Estimated by a model fitted to DFT

[ML-predicted r²SCAN+rVV10] NbIr3(110) on a Li(110) substrate: work of interfacial separation = 3.32 J/m²
[ML-predicted r²SCAN+rVV10] ZrRu(100) on a CaZnF4(001) substrate (remark: this method failed a lab check: work of separation): work of interfacial separation = 2.48 J/m²
[ML-predicted r²SCAN+rVV10] P-31m Ta2N(0001) on P63/mmc WB2(0001): work of interfacial separation = 7.28 J/m²
[ML-predicted r²SCAN+rVV10] V3S(110) on a NaRhO2(10-14) substrate (remark: this method failed a lab check: work of separation): work of interfacial separation = 3.15 J/m²
[ML-predicted r²SCAN+rVV10] bcc W(100) on a Ti2GaN(0001) substrate: work of interfacial separation = 5.14 J/m²
[ML-predicted r²SCAN+rVV10] tetragonal ZrO2(001) on a Lu2O3(100) substrate: work of interfacial separation = 2.19 J/m²
[ML-predicted r²SCAN+rVV10] YNi2(110) on a Co2Si(001) substrate: work of interfacial separation = 4.56 J/m²
[ML-predicted r²SCAN+rVV10] YPd3(110) on an Ir(110) substrate: work of interfacial separation = 3.86 J/m²
[ML-predicted r²SCAN+rVV10] MgBe2N2(0001) on a trigonal GeO2(10-11) substrate: work of interfacial separation = 1.84 J/m²
[ML-predicted r²SCAN+rVV10] Sn2S3(101) on a CsO(010) substrate: work of interfacial separation = 0.34 J/m²
[ML-predicted r²SCAN+rVV10] Mo2B(001) on a Rb2HgO2(101) substrate (remark: this method failed a lab check: work of separation): work of interfacial separation = 0.5 J/m²
[ML-predicted r²SCAN+rVV10] BaWO4(001) on a KMgF3(100) substrate: work of interfacial separation = 0.92 J/m²
[ML-predicted r²SCAN+rVV10] ScPt3(110) on a Bi2MgO6(110) substrate (remark: this method failed a lab check: work of separation): work of interfacial separation = 4.03 J/m²
[ML-predicted r²SCAN+rVV10] TiO2(110) [P42/mnm] on a LiO(10-12) substrate: work of interfacial separation = 0.73 J/m²
[ML-predicted r²SCAN+rVV10] Cu(110) on an InP(110) substrate (remark: this method failed a lab check: work of separation): work of interfacial separation = 1.77 J/m²
[ML-predicted r²SCAN+rVV10] P213 FeSi(110) on P-4m2 InGaSb2(100) [zincblende (110)]: work of interfacial separation = 2.13 J/m²
[ML-predicted r²SCAN+rVV10] Pm-3m YPt3(110) on Fm-3m CaSe(100) (remark: this method failed a lab check: work of separation): work of interfacial separation = 1.56 J/m²
[ML-predicted r²SCAN+rVV10] Nb2C(100) on a SnSe(010) [Cmcm] substrate (remark: this method failed a lab check: work of separation): work of interfacial separation = 2.17 J/m²
[ML-predicted r²SCAN+rVV10] Sr(111) on SrMoO4(112) (scheelite structure) (remark: this method failed a lab check: a work of adhesion's change between two substrates): work of separation (WoS) = 0.91 J/m²
[ML-predicted r²SCAN+rVV10] CoB(001) on a rhombohedral Ga2O3(10-11) substrate (remark: this method failed a lab check: work of separation): work of interfacial separation = 2.24 J/m²
[ML-predicted r²SCAN+rVV10] NiGe(001) on an Ag(100) substrate: work of interfacial separation = 2.06 J/m²
[ML-predicted r²SCAN+rVV10] Pnma SrZrO3(010) on I4mm Pb2ZrTiO6(110) [perovskite (100)]: work of interfacial separation = 2.93 J/m²
[ML-predicted r²SCAN+rVV10] Hf2Si(211) on a HfSi2(021) substrate: work of interfacial separation = 3.24 J/m²
[ML-predicted r²SCAN+rVV10] LaPb3(110) on a Nb2C(100) substrate: work of interfacial separation = 2.77 J/m²